Estimates, from a fitted model

# ML-estimated fundamental gap [eV]
Ho₀.₉₅Nd₀.₀₅Mo₂ClO₅, 1.49
Ba1.812H2.618Br0.4Cl0.6, 3.20
Pb₀.₉Ba₀.₁Te₀.₅Se₀.₃₅S₀.₁₅, 0.48
SrAl₄Sb₄S, 1.18
Sr₅P₂O₁₀, 6.21
CdCu₂GeSe₂S₂, 1.69
cubic As₀.₀₆Kr₀.₉₄ (Fm-3m, no. 225), 8.25
orthorhombic calcium gallium cobalt oxide (CaGa₂CoO₅) (Immm, no. 71), 2.80
monoclinic cobalt iron oxide (Co₀.₆Fe₁.₄O₃) (C2/m, no. 12), 1.64
Ca₄Ta₅Tl₂NO₁₈, 3.25
CsScTe2O6, 3.95
BiOBr₀.₂I₀.₈, 1.72
BiRu0.99Rh0.01Se, 0.32
cubic rubidium zinc arsenide (RbZnAs) (F-43m, no. 216), 1.11
Cu2Ge0.42Si0.58S3, 2.04
scandium sesquiselenide, 1.52
hafnium silver copper telluride (HfAgCu₃Te₄), 1.25
Fe₂SSe, 0.93
EuScCuS₂.₈₂Se₀.₁₈, 1.61
Sr₂ZnBa₀.₃Y₀.₇O₆, 4.26
lithium aluminum tin selenide (Li₂Al₂SnSe₆), 2.48
sodium aluminum tin oxide (Na₂Al₂SnO₆), 4.63
PbS₀.₉₈Mo₀.₀₂O₃, 3.89
strontium zinc oxide (Sr₀.₉Zn₀.₁O), 5.07
Cs3Ta9(TeO8)4, 3.73
Li4VBiO6, 3.00
KHo₂CuSe₃.₆N₀.₄, 1.54
cesium lithium selenide (CsLiSe), 3.23
La0.16Pr1.84MgIrO6, 0.71
Ag5GaTe4, 0.71
lutetium tungsten oxide (Lu₃WO₇), 2.07
orthorhombic cesium zirconium gold sulfide (CsZrAuS₃) (Cmcm, no. 63), 1.78